Q: What does ML-r²SCAN+D3 give for amorphous Se8Te92 (remark: a learned potential made the glass)?
A: The predicted Eg (without band tails) is 0.85 eV.

Q: What does ML-hybrid DFT (HSE06) give for a-Ga9Ge29Si8Se54 (at.%) (remark: a learned potential made the glass)?
A: The predicted Eg (without band tails) is 2.12 eV.

Task: estimate the ML-hybrid DFT (HSE06) result for a-Ge27Sb4Te33S36 (at.%) (remark: a learned potential made the glass).
Answer: predicted Eg (without band tails) 1.78 eV

Q: What does ML-hybrid DFT (HSE06) give for a-(Sc2O3)0.65(Al2O3)0.27(Y2O3)0.08 (remark: a learned potential made the glass)?
A: The predicted band gap (tail states included) is 5.15 eV.